Surrogate-model predictions

We ran estimated r²SCAN+rVV10 on the LaZn<sub>5</sub>(11-21) [P6/mmm]/NiAl(110) [Pm-3m] interface and found that its work of separation is 2.41 J m⁻².
When P-6m2 TaN(11-20) on R-3m RbTmO2(0001) is calculated with estimated r²SCAN+rVV10 (remark: this method failed a lab check: work of separation), the work of separation is 0.4 J m⁻².
When the MoGe<sub>2</sub>(101) [Pnma]/ZrGe<sub>2</sub>(010) [Cmcm] interface is calculated with estimated r²SCAN+rVV10, the work of separation is 2.6 J m⁻².
We ran estimated r²SCAN+rVV10 on the MgO(100) [Fm-3m]/YSF(0001) [P6<sub>3</sub>/mmc] interface and found that its work of separation is 0.7 J m⁻².
We ran estimated r²SCAN+rVV10 on the PtIn<sub>2</sub>(111) [Fm-3m]/Na<sub>2</sub>Te(111) [Fm-3m] interface (remark: this method failed a lab check: work of separation) and found that its work of separation is 0.47 J m⁻².
We ran estimated r²SCAN+rVV10 on the PdGa(100) [P2<sub>1</sub>3]/CoAsS(010) [Pca2<sub>1</sub>] interface (remark: this method failed a lab check: work of separation) and found that its work of separation is 1.28 J m⁻².
When Cd(0001) on LiGaO2(100) (β-NaFeO2 structure) is calculated with estimated r²SCAN+rVV10 (remark: this method failed a lab check: a work of adhesion's change between two substrates), the work of separation is 1.12 J m⁻².
When Pm-3m VTc(110) on P-3m1 Rb2PtC2(10-10) is calculated with estimated r²SCAN+rVV10 (remark: this method failed a lab check: work of separation), the work of separation is 0.56 J m⁻².
When Im-3m Na(110) on P3121 GeO2(10-11) is calculated with estimated r²SCAN+rVV10 (remark: this method failed a lab check: work of separation), the work of separation is 2.28 J m⁻².
When the Na(100) [Im-3m]/Ca<sub>4</sub>Sb<sub>2</sub>O(001) [I4/mmm] interface is calculated with estimated r²SCAN+rVV10 (remark: this method failed a lab check: work of separation), the work of separation is 0.39 J m⁻².
We ran estimated r²SCAN+rVV10 on the Nb<sub>5</sub>Te<sub>4</sub>(100) [I4/m]/LaGa<sub>2</sub>(0001) [P6/mmm] interface and found that its work of separation is 1.34 J m⁻².
We ran estimated r²SCAN+rVV10 on Fe(110) on ScPO<sub>4</sub>(100) (zircon structure) (remark: this method failed a lab check: a work of adhesion's change between two substrates) and found that its work of separation is 0.99 J m⁻².